Surrogate-model predictions

Q: What does ML-predicted r2SCAN give for P atom at an interstitial site in the -1 charge state in TiO2 (P42/mnm) (rutile)?
A: The migration barrier is 1.21 eV.

Q: What does surrogate HSE06 give for the +2 state of Sb atom at an interstitial site in CdTe (F-43m) (zinc-blende)?
A: The hopping barrier for long-range diffusion is 0.8 eV.

Task: estimate the estimated r2SCAN result for Si_Ca with a neighbouring V_Ca in the -2 charge state in CaF2 (fluorite-type).
Answer: migration energy 1.81 eV

Task: estimate the surrogate r2SCAN result for Zn(N) diffusing via V(N) in TiN (Fm-3m) (rock-salt).
Answer: rate-limiting migration barrier 3.37 eV